crystal	symmetry	system	functional	remark	result
amorphous indium calcium silicon oxide (Ca/(In+Ca+Si) = 0.28, Si/(In+Ca+Si) = 0.17)	-	-	ML-r²SCAN+rVV10	a learned potential made the glass	dens. 5.11 g/cc
CaNi$_2$As$_2$ (103) surface	No. 139	-	ML-DFT-r2SCAN	-	nitrogen adsorption energy calculated with the r²SCAN functional 0.53 eV
NiCd$_2$O$_3$ (01$\bar{1}$2) surface	No. 164	-	ML-DFT-r2SCAN	-	ionization energy 4.63 eV
Ca$_2$Pd$_3$CuGe$_4$	No. 115	-	ML-DFT-r2SCAN	-	B$_0$ 97 GPa
amorphous Sb17Bi6Se77	-	-	ML-r²SCAN with HSE06's shift	a learned potential made the glass; this method failed a lab check	estimated Tauc gap energy E$_T$ 1.23 eV
Mg$_2$HgZnS$_4$	No. 121	Ga$_\text{Zn}$, in the growth environment that most promotes this defect	ML-r²SCAN with HSE06 band edges	further charges may be stable	formation energy with the Fermi level at midgap -0.29 eV
amorphous Zr22Si20As39Se19	-	-	ML-r²SCAN+rVV10	a learned potential made the glass	dens. 4.85 g/cc
amorphous phosphorus aluminum oxide (Al/(P+Al) = 0.42)	-	-	ML-r²SCAN with HSE06's shift	a learned potential made the glass; this method failed a lab check	estimated Tauc gap energy E$_T$ 7.25 eV
Sr$_3$OsAs$_5$O$_{18}$	No. 214	-	ML-r²SCAN+U, with HSE06's ε∞	-	ε(0) 10.3
La$_2$Mg$_3$Cu$_9$	No. 143	-	ML-DFT-r2SCAN	-	B$_0$ 77 GPa
ScGa$_6$Si$_2$N$_6$	No. 187	-	ML-DFT-r2SCAN	-	shear modulus G 83 GPa
amorphous AlCaBaON (25 at.% Al, 14.5 at.% Ca, 10.5 at.% Ba, 25 at.% O and 25 at.% N)	-	-	ML-r²SCAN+rVV10	a learned potential made the glass	dens. 3.74 g/cc
orthorhombic SrSi$_6$N$_8$(110) contacted by tetragonal Nb$_3$B$_2$(100), coincidence cell 2	-	-	ML-r²SCAN+rVV10 with HSE06 band edges	this method failed a lab check	n-type Schottky barrier 1.99 eV
InAlSi$_2$O$_6$	No. 88	-	ML-DFT-r2SCAN	-	high-frequency dielectric constant ε$_∞$ (r2SCAN) 2.79
Mg2Si2As3P	C2	P vacancy	ML-DFT-HSE06	further charges may be stable	ε(+/0) − E$_v$ 0.86 eV
Ag$_3$NbSe$_2$S$_2$	No. 35	Cr$_\text{Nb}$	ML-DFT-HSE06	further charges may be stable	ε(0/-) − E$_v$ 0.74 eV
WSi on amorphous ZrO2	-	-	ML-DFT-r2SCAN	a learned potential made the glass; this method failed a lab check	effective work function (EWF) 4.08 eV
K$_{18}$Ag$_2$Pd$_9$I$_{24}$Br$_{14}$	No. 77	-	ML-r²SCAN+rVV10	-	B$_0$ 15.4 GPa
LaMoAu$_2$ (010) surface	No. 15	-	ML-DFT-r2SCAN	-	surface energy γ 1.02 J/m2
PdGa$_2$	No. 194	-	ML-DFT-r2SCAN	-	estimated bandgap 0.00 eV
Cd$_{27}$SeS$_{26}$ (210) surface	No. 216	-	ML-DFT-r2SCAN	-	ionization energy 5.87 eV
LaGaN$_2$	No. 122	-	ML-DFT-r2SCAN	-	high-frequency relative permittivity 7.36
β-(Al$_{0.25}$Ga$_{0.75}$)$_2$O$_3$/β-Al$_{0.5}$In$_{0.25}$Ga$_{1.25}$O$_3$ interface, coherently strained to (001)-oriented β-Al$_{1.25}$In$_{0.25}$Ga$_{0.5}$O$_3$	-	-	an ML model of a dielectric-dependent hybrid + spin-orbit coupling	this method failed a lab check	band offset VBM(first layer) − VBM(second layer) -0.07 eV
BaHf0.75Ge0.25O3/LaYO3 on BaHf0.5Ti0.5O3(001)	-	-	an ML model of a dielectric-dependent hybrid + spin-orbit coupling	this method failed a lab check	band offset CBM(second layer) − CBM(first layer) 1.27 eV
Co3PSe2	P321	neutral Co vacancy, Co-rich	ML-DFT-r2SCAN	-	E$_f$ 0.42 eV
Sr(SH)Br (10$\bar{1}$0) surface	No. 186	-	ML-DFT-r2SCAN	-	ionization energy 6.34 eV
Mn$_9$O$_2$N$_4$ (11$\bar{2}$2) surface	No. 165	-	ML-RPBE	-	adsorption energy of atomic hydrogen at the GGA-RPBE level -0.37 eV
Y$_{0.5}$Bi$_{0.5}$Al$_{0.75}$Sc$_{0.25}$O$_3$/KTa$_{0.75}$Nb$_{0.25}$O$_3$ interface, coherently strained to (001)-oriented SrTiO$_3$	-	-	an ML model of a dielectric-dependent hybrid + spin-orbit coupling	this method failed a lab check	band offset VBM(first layer) − VBM(second layer) 1.02 eV
K$_3$MoO$_5$ (10$\bar{1}$0) surface	No. 164	from the bulk band edges	ML-r²SCAN+rVV10	-	ionization energy 4.37 eV
cubic LiI(100)/cubic ZnGa$_2$O$_4$(100) interface, coincidence cell 2	-	-	ML-r²SCAN+rVV10 with HSE06 band edges	-	band offset VBM(film) − VBM(substrate) 2.49 eV
Ba$_5$Pd$_6$	No. 65	-	ML-PBEsol + spin-orbit coupling	-	resistivity ρ at 300 K 48 micro-ohm cm
amorphous IGZO (Zn:In:Ga = 38:35:27)	-	-	ML-r²SCAN+rVV10	a learned potential made the glass	elastic modulus 101 GPa